Machine-learning estimates, not calculations

When MgF2(101)/trigonal SiO2(10-11) is calculated with surrogate r2SCAN+rVV10, the work of separation is 1.8 J/m². We ran surrogate r2SCAN+rVV10 on P213 RhSi(110) on I-43d Cu15Si4(110) and found that its work of separation is 3.1 J/m². When Bi(0001)/SrSnO3(001) is calculated with surrogate r2SCAN+rVV10 (remark: this method failed a lab check: a work of adhesion's change between two substrates), the work of separation is 0.6 J/m². We ran surrogate r2SCAN+rVV10 on P63/mmc Nd(0001) on Pnma Ir2Si(001) and found that its work of separation is 4 J/m². We ran surrogate r2SCAN+rVV10 on Im-3m W(110) on Cmce P(010) (remark: this method failed a lab check: work of separation) and found that its work of separation is 2.9 J/m². We ran surrogate r2SCAN+rVV10 on SrSn(111)/HfSi(110) and found that its work of separation is 1.6 J/m². When LiTl(110)/Rb2P3(001) is calculated with surrogate r2SCAN+rVV10 (remark: this method failed a lab check: work of separation), the work of separation is 0.3 J/m². When Sb(0001)/Si-terminated La2SiO5(010) is calculated with surrogate r2SCAN+rVV10 (remark: this method failed a lab check: a work of adhesion's change between two substrates), the work of separation is 0.3 J/m². When TaP(001)/TiSb2(101) is calculated with surrogate r2SCAN+rVV10, the work of separation is 3.5 J/m². When PdCoO2(01-12)/Pd7Se2(001) is calculated with surrogate r2SCAN+rVV10, the work of separation is 1.5 J/m². We ran surrogate r2SCAN+rVV10 on Zr(0001)/TiSi(001) (remark: this method has passed no lab check, and failed one on pairs that react) and found that its work of separation is 3.4 J/m². When KErTe2(10-14)/LaCrO3(001) is calculated with surrogate r2SCAN+rVV10, the work of separation is 1 J/m². We ran surrogate r2SCAN+rVV10 on GaP(100)/BP(110) and found that its work of separation is 1.6 J/m². When P4/mmm TiAlN2(001) [rock salt (100)] on F-43m GaN(110) is calculated with surrogate r2SCAN+rVV10 (remark: this method failed a lab check: work of separation), the work of separation is 2.3 J/m². We ran surrogate r2SCAN+rVV10 on Y(0001)/Ta3N5(110) (remark: this method failed its lab check) and found that its work of separation is 2.6 J/m². We ran surrogate r2SCAN+rVV10 on TmTl(111)/TaNi2(110) and found that its work of separation is 3 J/m². We ran surrogate r2SCAN+rVV10 on I4/m Ta4N5(100) on P63/mmc SrAgP(10-10) (remark: this method failed a lab check: work of separation) and found that its work of separation is 1 J/m². We ran surrogate r2SCAN+rVV10 on P4/mmm Ba2Nb5O9(001) on P41212 SiO2(100) (remark: this method failed a lab check: work of separation) and found that its work of separation is 2.2 J/m². We ran surrogate r2SCAN+rVV10 on TiSb2(112)/MoP(0001) and found that its work of separation is 3.8 J/m². We ran surrogate r2SCAN+rVV10 on Mo(110)/Hf2S(0001) and found that its work of separation is 4.6 J/m². We ran surrogate r2SCAN+rVV10 on Os(0001) on Ga-ended Ti2GaC(0001) (211 MAX structure) (remark: this method has passed no lab check, and failed one on pairs that react) and found that its work of separation is 4.2 J/m². When NbGe2(0001)/MoP(10-11) is calculated with surrogate r2SCAN+rVV10, the work of separation is 3.8 J/m². When Ge(111)/BaZnOS(011) is calculated with surrogate r2SCAN+rVV10, the work of separation is 1 J/m². When ZrTe(10-10)/Zr2Ni(110) is calculated with surrogate r2SCAN+rVV10, the work of separation is 2.1 J/m². When I4/mmm ZrH2(101) on Fdd2 Sr3P4(100) is calculated with surrogate r2SCAN+rVV10 (remark: this method failed a lab check: work of separation), the work of separation is 1.3 J/m². When P-6m2 WC(10-10) on F-43m GaSb(100) is calculated with surrogate r2SCAN+rVV10 (remark: this method failed a lab check: work of separation), the work of separation is 1.7 J/m². When CoPt(100)/YbHg(110) is calculated with surrogate r2SCAN+rVV10, the work of separation is 3.5 J/m². We ran surrogate r2SCAN+rVV10 on Sr(111)/NbO(110) (remark: this method has passed no lab check, and failed one on pairs that react) and found that its work of separation is 1.9 J/m². When Pnma ZrGe(001) on R-3m Bi(0001) is calculated with surrogate r2SCAN+rVV10, the work of separation is 0.9 J/m². When Hf(0001)/Ta-terminated Ta2B(001) is calculated with surrogate r2SCAN+rVV10 (remark: this method has passed no lab check, and failed one on pairs that react), the work of separation is 4.1 J/m². We ran surrogate r2SCAN+rVV10 on Nb3B4(001)/BaMoO3(100) and found that its work of separation is 3.2 J/m². When Ni3Sn4(20-1)/hexagonal Co(0001) is calculated with surrogate r2SCAN+rVV10, the work of separation is 3 J/m².